Machine-learning estimates, not calculations

When a Co(110) [Fm-3m]/InSe(0001) [P6_3/mmc] stack is calculated with ML-predicted r2SCAN+rVV10 (remark: this method failed a lab check: work of separation), the interfacial work of separation is 1.26 J m⁻².
We ran ML-predicted r2SCAN+rVV10 on a GdAlO3(001) [Pnma]/BiGaO3(001) [Pcca] stack and found that its interfacial work of separation is 1.73 J m⁻².
When an InGaAs2(100) [P-4m2] [zincblende (110)]/CdS(11-20) [P6_3mc] stack is calculated with ML-predicted r2SCAN+rVV10, the interfacial work of separation is 0.58 J m⁻².
We ran ML-predicted r2SCAN+rVV10 on a FeNi3(100) [Pm-3m]/HgI2(001) [P4_2/nmc] stack (remark: this method failed a lab check: work of separation) and found that its interfacial work of separation is 1.52 J m⁻².
When Pb(111) on MoSi-terminated Mo3Si(001) (A15 type) is calculated with ML-predicted r2SCAN+rVV10 (remark: this method has passed no lab check, and failed one on pairs that react), the interfacial work of separation is 1.8 J m⁻².
We ran ML-predicted r2SCAN+rVV10 on a Ta3B2(100) [P4/mbm]/Ni(100) [Fm-3m] stack and found that its interfacial work of separation is 4.81 J m⁻².
When Ce(001) on B-terminated ReB2(0001) (rhenium diboride type) is calculated with ML-predicted r2SCAN+rVV10 (remark: this method has passed no lab check, and failed one on pairs that react), the interfacial work of separation is 3.79 J m⁻².
We ran ML-predicted r2SCAN+rVV10 on a CaAg(111) [Cmcm]/Sr2Ge(100) [Pnma] stack (remark: this method failed a lab check: work of separation) and found that its interfacial work of separation is 0.89 J m⁻².